ML-r2SCAN predicts that SnTiO4 (Pmmm) has an ε_∞ (r2SCAN) of 5.24.

ML-r2SCAN predicts that Er4Li5Si4O16F (I-4) has a high-frequency dielectric constant of 3.08.

ML-r2SCAN and r2SCAN+rVV10 predicts that Cd2BeO2S (Cmc21) has a high-frequency dielectric constant of 4.91.

ML-r2SCAN predicts that MgLi2SrNa2O4 (Pmn21) has an ε_∞ (r2SCAN) of 2.95.

ML-HSE06 gives Ta4Cu2O11 (P1) a high-frequency dielectric constant of 5.13.

ML-r2SCAN and r2SCAN+rVV10 predicts that Sc5C2Br9 (Imm2) has a high-frequency dielectric constant of 4.73.

ML-HSE06 gives CrKO2 (R-3m) a high-frequency dielectric constant of 3.87.

ML-r2SCAN predicts that HgCd2PSCl (Cc) has an ε_∞ (r2SCAN) of 5.81.

ML-LDA predicts that Hf3SiW2O14 (R3) has a high-frequency dielectric constant of 3.92.

ML-r2SCAN and r2SCAN+rVV10 gives Ba3Rb2Se4 (Ibam) a high-frequency dielectric constant of 4.00.

ML-r2SCAN+U and HSE06 predicts that SnMn2F6 (P-31m) has a high-frequency dielectric constant of 2.62.

ML-HSE06 gives ZnSc4Te7 (P-1) a high-frequency dielectric constant of 10.1.

ML-HSE06 gives SrB4O6F2 (P-1) a high-frequency dielectric constant of 2.23.

ML-r2SCAN predicts that In4Be2Ge2PN7 (I-4) has an ε_∞ (r2SCAN) of 6.77.

ML-HSE06 predicts that HfCdSr2S5 (Cmc21) has a high-frequency dielectric constant of 5.64.

ML-r2SCAN gives K3Nb3O12B2 (P-1) a high-frequency dielectric constant of 3.92.

ML-r2SCAN and r2SCAN+rVV10 gives KCs7As8S21O3 (C2/m) a high-frequency dielectric constant of 3.74.

ML-r2SCAN gives TiZr5Ba6O18 (Cmmm) a high-frequency dielectric constant of 4.76.

ML-r2SCAN predicts that SnAg2Se2S (Cmc21) has an ε_∞ (r2SCAN) of 9.6.

ML-HSE06 gives Cr2NiCuO8 (P-1) a high-frequency dielectric constant of 4.60.

ML-r2SCAN gives Gd3In5O12 (Ia-3d) a high-frequency dielectric constant of 4.28.

ML-HSE06 predicts that Ti2BaK3Cs5O9 (P-1) has a high-frequency dielectric constant of 2.91.

ML-HSE06, on the structure from r2SCAN+rVV10 predicts that GeO4Se (P212121) has an ion-clamped dielectric constant from the HSE06 hybrid functional of 3.22.

ML-HSE06 gives EuCl3O12 (P63/m) a high-frequency dielectric constant of 2.73.

ML-r2SCAN gives Ta3InGe2O12 (P1) a high-frequency dielectric constant of 4.60.

ML-HSE06 predicts that PdCo2Na2S8O28 (P1) has a high-frequency dielectric constant of 2.55.

ML-r2SCAN gives In8Ge3Pt3S24 (P-4m2) a high-frequency dielectric constant of 7.14.

ML-r2SCAN gives TaKOCl4 (C2) a high-frequency dielectric constant of 3.22.

ML-HSE06, on the structure from r2SCAN predicts that Y7Co8O24 (Cm) has an ion-clamped dielectric constant from the HSE06 hybrid functional of 6.31.

ML-r2SCAN predicts that ZnYCsO3 (Cmcm) has an ε_∞ (r2SCAN) of 3.49.

ML-r2SCAN+U and HSE06 gives PrBa4PO8 (Cmmm) a high-frequency dielectric constant of 3.70.

ML-HSE06 predicts that Al4P6Se18 (C2) has a high-frequency dielectric constant of 6.90.